Predictions of a model fitted to DFT for known or invented materials.

ML-r2SCAN+U run on zinc difluoride (space group P4_2/mnm, No. 136) finished: hole eff. mass = 2.4 m0
ML-r2SCAN+rVV10 run on RbGdHgTe3 (space group Cmcm, No. 63) finished: hole eff. mass = 0.5 m0
ML-DFT-r2SCAN run on Rb3Nb3O6(AlO3)2 (space group P31m, No. 157) finished: hole eff. mass = 5 m0
ML-DFT-r2SCAN run on KHoBeF6 (space group Pnn2, No. 34) finished: hole eff. mass = 18 m0
ML-r2SCAN+U run on Ni2V3W(PO4)6 (space group P-1, No. 2) finished: hole eff. mass = 17 m0
ML-r2SCAN+rVV10 run on K5Mg5Ge3As10C2 (space group P-1, No. 2) finished: hole eff. mass = 1.5 m0
ML-DFT-r2SCAN run on Cs3Na8Cu3B4O13 (space group P4_2/mnm, No. 136) finished: hole eff. mass = 18 m0
ML-r2SCAN+U run on TiTaIn2O6 (space group P1) finished: hole eff. mass = 1.9 m0
ML-r2SCAN, averaged at 300 K, over all directions run on Sc2InS4 (space group C2, No. 5) finished: direction-averaged hole mass = 1.4 m0
ML-DFT-r2SCAN run on Fr3CrH6 (space group Fm-3m, No. 225) finished: hole eff. mass = 25 m0
ML-r2SCAN+rVV10 run on CsAlP2Se6O (space group C2, No. 5) finished: hole eff. mass = 1.6 m0
ML-r2SCAN+rVV10 run on CeCu2Cl6 (space group R3) finished: hole eff. mass = 11 m0